Output of a DFT surrogate for possibly hypothetical materials (not first-principles results).

* MgSrBaSbAs in Cmc2_1, #36: ML-r2SCAN and r2SCAN+rVV10 static k value 15.0
* hafnium silicate with a crystalline Hf3WN4 metal gate, with 2 O/nm² at the interface: ML-r²SCAN (remark: a learned potential made the glass; this method failed a lab check) effective work function 4.15 eV
* Y2TeSeS in Fddd, #70: ML-HSE estimated bandgap 1.81 eV
* Be10Si3O16 in Pmn2_1, #31, V_O: ML-r2SCAN with HSE06 band edges (remark: further charges may be stable) acceptor level (0/1−) above Ev 7.41 eV
* tungsten disilicide/cadmium selenide (0001): ML-r²SCAN interfacial energy 1.85 J/m^2
* V3AsSe3 in P63/m: ML-r²SCAN bulk modulus K 56 GPa
* Cu4Y4K2Se9(2 0 -1) slab in C2/m, #12, from the bulk band edges: ML-r²SCAN ionization potential (IP) 3.64 eV
* ErRh3C in Pm-3m, (100) surface: ML-r²SCAN surface formation energy 1.91 J/m^2